Estimated by a model fitted to DFT

ML-predicted HSE06 run on HfO2 [Pca21], vacancy of O next to interstitial Fe finished: binding energy E_b (positive = bound) for E_F at the CBM = 0.99 eV
ML-predicted HSE06 run on wurtzite AlN [P63mc], As on N's site next to N on Al's site finished: binding energy E_b (positive = bound) for As(N)⁰ + N(Al)⁰ → (As(N)–N(Al))⁰ = 2.7 eV